Estimated by a model fitted to DFT

formula	symmetry	case	functional	remark	result
alpha-GaN	-	Ga-site W adjacent to K at an interstitial site (W_Ga–Kᵢ)	ML-predicted HSE06	shallow levels aren't counted	transition level above valence band (+3/+2) 1.38 eV
α-Al₂O₃	-	O-site C adjacent to an Al-site vacancy (C_O–V_Al)	ML-predicted HSE06	shallow levels aren't counted	transition level above valence band (-3/-4) 5.44 eV
diamond cubic Si	Fd3̄m	La on a lattice site adjacent to Se on a lattice site (La_Si–Se_Si)	ML-estimated HSE06	shallow levels aren't counted	transition level above valence band (+2/+1) 0.04 eV
β-Si3N4	P63/m	Sc on Si's site next to interstitial Na	surrogate HSE06	shallow levels aren't counted	transition level above valence band (+1/0) 0.09 eV